Estimates, from a fitted model

Caption: Co₃O unit cell. ML-estimated Poisson's ratio: 0.34.